{"formula": "Ti4GaC2Te", "sg": "P-6m2", "xc": "ML-r2SCAN", "reflectance (650 nm) [%]": 49.9}
{"formula": "Pd2PtRh", "sg": "P4/mmm", "xc": "ML-r2SCAN", "reflectance (650 nm) [%]": 77.9}
{"formula": "AgCu2GePo4", "sg": "P42mc", "xc": "ML-r2SCAN", "reflectance (650 nm) [%]": 41.5}
{"formula": "Ba2MgSn", "sg": "Fm-3m", "xc": "ML-r2SCAN", "reflectance (650 nm) [%]": 52.0}
{"formula": "Zr5Mn5Fe7Co2B4", "sg": "Cmm2", "xc": "ML-r2SCAN", "reflectance (650 nm) [%]": 56.7}
{"formula": "ScRhCuAl", "sg": "F-43m", "xc": "ML-r2SCAN", "reflectance (650 nm) [%]": 48.8}
{"formula": "Bi3Se4 (bismuth selenide)", "sg": "C2/m", "xc": "ML-r2SCAN+rVV10", "reflectance (650 nm) [%]": 42.8}
{"formula": "Pr-Ti-Pd compound PrTi2Pd5", "sg": "Im-3m", "xc": "ML-r2SCAN", "reflectance (650 nm) [%]": 51.7}
{"formula": "Ta4PtSi (tantalum platinum silicide)", "sg": "P4/mcc", "xc": "ML-r2SCAN", "reflectance (650 nm) [%]": 54.9}
{"formula": "Co-Pt-Zn compound CoPt6Zn", "sg": "P4/mmm", "xc": "ML-r2SCAN", "reflectance (650 nm) [%]": 69.3}
{"formula": "Ta6MnLa", "sg": "Pm-3", "xc": "ML-r2SCAN", "reflectance (650 nm) [%]": 62.8}
{"formula": "ScRu2B2", "sg": "Fddd", "xc": "ML-r2SCAN", "reflectance (650 nm) [%]": 52.8}
{"formula": "ordered Si0.5Sn0.125Ge0.375W3", "sg": "Pmma", "xc": "ML-r2SCAN", "reflectance (650 nm) [%]": 55.5}
{"formula": "Mg-Ni-Sn compound Mg2Ni2Sn", "sg": "C2/c", "xc": "ML-r2SCAN", "reflectance (650 nm) [%]": 58.1}
{"formula": "Pt-Cu-Ga compound Pt5Cu2Ga", "sg": "Pbam", "xc": "ML-r2SCAN", "reflectance (650 nm) [%]": 68.4}
{"formula": "ordered Ba0.5Sr0.5InCo4", "sg": "Pm", "xc": "ML-r2SCAN", "reflectance (650 nm) [%]": 56.3}